Machine-learning estimates, not calculations

formula, theory, remark, result
orthorhombic perovskite LaCrO3(100) deposited on tetragonal BaTiO3(110), ML-predicted r2SCAN+rVV10, -, work of separation (WoS) 3.14 J/m2
CsCl-type TiRe(100) deposited on monoclinic Zn2V2O7(110), ML-predicted r2SCAN+rVV10, this method failed a lab check: work of separation, work of separation (WoS) 2.66 J/m2
orthorhombic PtGe(011) deposited on cubic PtAl(111), ML-predicted r2SCAN+rVV10, -, work of separation (WoS) 2.87 J/m2
I41/amd YSi2(001) on Fd-3m LaRu2(111), ML-predicted r2SCAN+rVV10, -, work of separation (WoS) 3.01 J/m2
P6/mmm SrAg5(10-10) on Im-3m Ta(100), ML-predicted r2SCAN+rVV10, -, work of separation (WoS) 2.93 J/m2
cubic PrH2(110) deposited on orthorhombic VB(111), ML-predicted r2SCAN+rVV10, -, work of separation (WoS) 2.13 J/m2
hexagonal PdTe(10-10) deposited on hexagonal CdS(11-20), ML-predicted r2SCAN+rVV10, this method failed a lab check: work of separation, work of separation (WoS) 0.3 J/m2
ZnO(11−20)–La(111) interface, ML-predicted r2SCAN+rVV10, this method failed a lab check: a work of adhesion's change between two substrates, interfacial cleavage energy 2.28 J/m2
Cmcm ScGe(001) on P4/mbm Hf3Si2(110), ML-predicted r2SCAN+rVV10, -, work of separation (WoS) 2.95 J/m2
orthorhombic TiGe2(111) deposited on bct In(110), ML-predicted r2SCAN+rVV10, -, work of separation (WoS) 1.23 J/m2
cubic LuMg(110) deposited on hexagonal GaN(11-20), ML-predicted r2SCAN+rVV10, this method failed a lab check: work of separation, work of separation (WoS) 2.65 J/m2
Pm-3m VTc(110) on P4/nmm PrSF(001), ML-predicted r2SCAN+rVV10, this method failed a lab check: work of separation, work of separation (WoS) 2.02 J/m2